{"compound": "Cs2TeCl2F4", "space_group": "P-1", "system": "(-112)-oriented surface", "method": "ML-r2SCAN meta-GGA", "ionization potential [eV]": 6.48}
{"compound": "Tl(0001) on Ta-ended TaB2(0001) (aluminium diboride structure)", "method": "ML-r²SCAN+rVV10", "remark": "this method failed a lab check", "ideal work of separation [J/m²]": 2.37}
{"compound": "Li3ScCr2O6", "space_group": "C2/m", "method": "ML-r²SCAN+U", "effective mass (holes) [m0]": 7.0}
{"compound": "Zn3BN3", "space_group": "Pnma", "system": "(001)-oriented surface, from the bulk band edges", "method": "ML-r2SCAN meta-GGA", "ionization potential [eV]": 4.20}
{"compound": "K3Y2PuS6", "space_group": "C2/m", "method": "ML-r²SCAN+rVV10", "conduction-band effective mass [m0]": 17.3}
{"compound": "Hf3Mg", "space_group": "I-4", "system": "one magnesium and one hafnium atom with their lattice sites swapped, charge: 0", "method": "ML-r2SCAN meta-GGA", "formation energy of a close antisite pair [eV]": 0.57}
{"compound": "YRh/Ge(001) interface", "method": "ML-r²SCAN with HSE06 band edges", "remark": "this method failed a lab check", "n-type SBH [eV]": 0.30}
{"compound": "Ag2Al2Te3Se", "space_group": "C2", "method": "ML-r²SCAN+rVV10", "directionally averaged lattice thermal conductivity κl at 300 K for a monoisotopic composition (Peierls–Boltzmann equation, r2SCAN) [W/(m·K)]": 1.04}